Machine-learned estimates follow: all values approximate what the named method would give, and none is a calculation or measurement. Some random noise has been added.

For S on the Si sublattice at the boundary between Si(110) and a film of Ag (remark: an idealized interface), we find the estimated r2SCAN dopant segregation energy (positive if the dopant prefers the semiconductor interior to every interface site) to be -2.6 eV.
The value we adopt for the estimated r2SCAN segregation energy (minimum dopant energy over interface sites minus its energy within the semiconductor) of an extra Ni atom between lattice sites at the buried interface of Zr5Si3-covered Si(111) (remark: an idealized interface) is -2.0 eV.
With the estimated HSE06 functional, the pair binding strength (energy by which the neutral pair lies below its separate neutral constituents) for interstitial Hf with the Mg_Be substitutional defect as its nearest neighbour in BeO works out to about 0.6 eV.
For a system consisting of the nearest-neighbour configuration of interstitial Ag and Zr substituting for La in LaAlO3 (R-3c), the estimated HSE06 neutral complex binding energy is 2.1 eV.
The estimated r2SCAN+rVV10 value of the relaxed work of separation for Mo-ended CuAl2-type Mo2B(001) coated with Sn(100), with 3.8 atoms of O per square nanometre at the boundary (remark: this method has passed no lab check, and failed one on pairs that react) is about 1.6 J/m2.
For reference, the estimated HSE06 total association energy (energy released when the vacancy and all dopants come together, all species neutral) for a vacancy with one B and one Si on neighbouring lattice sites in Ge (Fd-3m) is about 0.1 eV.
Within the estimated HSE06 approximation, the neutral binding energy (referenced to the two isolated neutral defects, positive if pairing is favoured) for a substitutional H atom immediately neighbouring vanadium occupying one Ge site in germanium takes the value 1.38 eV.
Estimated r2SCAN | the As-on-Si substitution at the plane of contact between HfOs and Si(110) (remark: an idealized interface) | segregation energy (energy change on moving the dopant from inside the semiconductor to its most stable interface site) | -0.7 eV
With estimated r2SCAN+rVV10, the separation energy per unit area (after relaxation, impurity kept on the side that minimizes the energy) for the In(101)-on-Si2N2O(010) (sinoite structure) interface carrying an amount of Al equivalent to 0.44 ML (remark: this method failed its lab check) is 1.1 J/m².
For the Sn(100)/corundum-type Al2O3(0001) interface with O at a coverage of 1 ML (remark: this method failed a lab check: a work of adhesion's change between two substrates), the estimated r2SCAN+rVV10 interfacial work of separation is about 1.71 J/m2.
With exchange and correlation described by estimated HSE06, the neutral-pair binding energy (positive when the pair is more stable than its separate neutral parts) for an extra C atom between lattice sites and S at an interstitial site on neighbouring sites in SiO2 (P3221) is 2.2 eV.
Estimated r2SCAN+rVV10 | the Ti(0001)/SnO2(110) (rutile structure) interface after the addition of 5.8e14 Si atoms per square centimetre (remark: this method failed a lab check: a work of adhesion's change between two substrates) | interfacial work of separation (both surfaces relaxed, impurity retained by the one that binds it more strongly) | about 3.7 J/m2
System: V(110) bonded to bixbyite-type Y2O3(110) with a sheet density of 8.8e14 N atoms per cm² in between (remark: not checked against measurements); functional: estimated r2SCAN; interfacial work of separation: 1.0 J/m2.
For the best-site segregation energy for a single Ta interstitial located at the Si(001)/La5Si3 boundary (remark: an idealized interface), the estimated r2SCAN value is about -1.81 eV.
